# Properties predicted by machine learning (not simulated directly)

We ran ML-r²SCAN+U on ordered Na0.5Li0.5SrNiIO6 (#82) (remark: without LO-TO splitting) and found that its highest optical phonon frequency at Γ is 751 cm^-1.

When a (001)-oriented Pt3MnSn surface (#63) is calculated with ML-DFT-PBEsol, the E_surf is 1.41 J/m^2.

We ran ML-DFT-r2SCAN on Ag in dilute solid solution in Pd and found that its ΔH_sol (elemental solute reference) is -0.01 eV.

When K2LaC6S2 (#6) is calculated with ML-r²SCAN+rVV10, the formation energy from the elements is -0.78 eV per atom.